Learned estimates of DFT results for materials that may not exist (not simulated directly).

ML-DFT-r2SCAN run on Ba2SrB6O12 (R-3c, no. 167), evaluated at temperature T = 300 K finished: median speed of heat-carrying phonons = 2.50 km s⁻¹